Learned estimates of DFT results for possibly hypothetical materials (not first-principles results)

Task: estimate the ML-r²SCAN result for a Ba$_3$W electrode on a-HfO$_2$ (remark: a learned potential made the glass).
Answer: unrelaxed W$_{ad}$ 2.5 J m⁻²

Task: estimate the ML-r2SCAN+rVV10 result for amorphous Zn76Co12In12 oxide (remark: a learned potential made the glass).
Answer: volumetric mass density 5.8 g/cm³

Task: estimate the ML-r²SCAN result for the (11-1) surface of K2TlAg2Te3 [P2].
Answer: γ$_{surf}$ 0.2 J m⁻²

Q: What does an ML model of a dielectric-dependent hybrid+SOC give for the potassium niobate/Na$_{0.5}$K$_{0.5}$SbO$_3$ heterojunction, strained to Ba$_{0.5}$Sr$_{0.5}$Zr$_{0.25}$Ti$_{0.75}$O$_3$ (001) (remark: this method failed a lab check)?
A: The conduction-band offset (K$_{0.5}$Na$_{0.5}$SbO$_3$ minus KNbO$_3$) is -1.3 eV.

Q: What does ML-HSE06+SOC give for In0.5625Al0.0625Ga0.375As/InAs0.5625P0.4375 on InP(001) (remark: this method failed a lab check)?
A: The conduction-band offset (InAs$_{0.5625}$P$_{0.4375}$ minus In$_{0.5625}$Al$_{0.0625}$Ga$_{0.375}$As) is 0.0 eV.

Q: What does ML-r2SCAN+rVV10 give for I41/amd YSi2(001) on F-43m InP(110) (remark: this method failed a lab check)?
A: The work of separation W$_{sep}$ is 1.0 J m⁻².

Q: What does ML-r²SCAN give for Sr at infinite dilution in Ti [P6$_3$/mmc]?
A: The impurity solution energy relative to its pure element is 3.3 eV.

Task: estimate the ML-DD-RSH-CAM result for Ta at the W position in Li$_2$W$_2$O$_7$ (lithium tungsten oxide) [P-1] (remark: further charges may be stable).
Answer: E(−1/0) - E$_{VBM}$ 2.9 eV